Estimates, from a fitted model

# ML-estimated coefficient of thermal conductivity [W/m·K]; ML-estimated atomic volume [Å³]; ML-estimated shear modulus [GPa]
CaBiPbS3F is 0.92 23.1 25.9
Li2TiTeN2O9 is 1.47 11.47 31.5
ZrSe2P12 is 3.34 21.4 24.6
CdSnP1.2As0.8 is 3.68 26.1 27.4
NdVSe4 is 1.24 24.7 20.2
V2Fe3Br3O8 is 3.27 16.61 23.0
La0.91Sr0.09Fe0.75Ni0.25O3 is 3.68 12.13 72
Bi6H7 is 14.8 19.64 9.2
cubic Cd0.09Mn0.91Te (F-43m) is 1.99 28.4 15.2
Dy6NiTe2 is 2.57 26.4 26.5
Bi5O7 is 1.47 16.67 31.8
GdZn9As7 is 2.13 20.2 35.3
AlFe2Rh is 19.8 12.94 72
Al3Cl3Li4O11S2 is 2.43 13.88 27.0
Mg(LaS2)2 is 1.51 23.4 31.6
LiAlGe0.2Si0.8 is 7.3 17.40 56
ZnH8Cl6O2 is 1.04 15.53 5.8
Er2Yb2Ho0.04Lu1.96Si6O21 is 4.25 12.60 69
CuCr1.69Sn0.31S4 is 1.84 17.53 37.0
SrCa2Sb2 is 2.97 35.5 19.1
Yb1.59Al0.41Si2O7 is 4.02 12.18 68
RbPb2Cl5 (I4/mcm) is 0.468 28.6 9.4
SbCuTe2 is 3.47 27.3 19.4
BaSi2SnSe6 is 0.58 27.3 15.3
SmGd(PO4)2 is 3.98 12.22 58
KAg5Se3 is 0.250 23.1 13.1
CaMgSO is 6.3 16.52 46.4
CrSe3Si is 1.96 22.0 22.3
RbSrF3 is 2.37 20.1 21.8
KEu(MoO4)2 is 2.82 15.12 27.6
SrSiAg2Se4 is 0.499 24.7 15.9
Ba4Al3Pd2F21 is 1.64 14.34 25.0